Surrogate-model predictions

| formula | symmetry | case | method | complex binding energy for total charge -3 [eV] |
|---|---|---|---|---|
| monoclinic HfO2 | P21/c | vacant O site beside Na substituting for Hf | ML-predicted HSE06 | 0.26 |